ML-r2SCAN gives PdCu4Ba4 in I4/mmm a spectral extent of optical hyperbolicity of 0.000 eV.
ML-r2SCAN predicts that AgAsS in #62 has an elastic stiffness C44 of 16.7 GPa.
ML-r²SCAN+rVV10 predicts that Cs6RbCoTe5 in #11 has a spacing of the two lowest conduction bands in the spin channel of the CBM of 0.00 eV.
ML-r²SCAN+rVV10 gives RbUAg2Cl8 in #2 a ΔE to next VB (same spin) of 0.152 eV.
ML-r2SCAN predicts that Sc4O3As in #221 has a B/G of 1.81.
ML-r2SCAN predicts that Y2RhAl3 in R-3m has a lightness in the CIE L*a*b* color space of 78.6.
ML-r2SCAN predicts that a Zr4MoC4(101) slab in #87 has a scalar surface stress ½ Tr f (positive if tensile) of 0.42 N/m.
ML-HSE06 gives a Cs6MnNiF10(10-10) slab in #194 (from the bulk band edges) an electron affinity χ of -0.05 eV.
ML-r²SCAN+rVV10 shifted to the HSE06 gap gives BaCdTiTe4 in #40 a n(589 nm) of 3.52.
ML-r²SCAN+U+rVV10 predicts that ZrSe2F5 in #2 has a B/G of 1.70.
ML-r²SCAN+U shifted to the HSE06 gap predicts that SrCr2O6 in #12 has a birefringence value (Δn) at λ = 589 nm of 0.27.
ML-r²SCAN+rVV10 and HSE06 gives C12H16TiN2O8 in #44 an IR intensity of the most intense mode of 3885 km/mol.
ML-r2SCAN gives Mn4Ge in Pm-3m a magnetic polarization J of 0.520 T.
ML-r2SCAN predicts that Sr2MgCo3Ga4 in #115 has a resistivity–mean free path product along the worst axis of 55 ×10⁻¹⁶ Ω m².
ML-r2SCAN gives BaYCu4In2 in P-6m2 a 650 nm reflectance of 56.3 %.
ML-r²SCAN+rVV10 predicts that Ge14H6Se4 in #15 has a density-of-states mass of conduction electrons of 0.71 m0.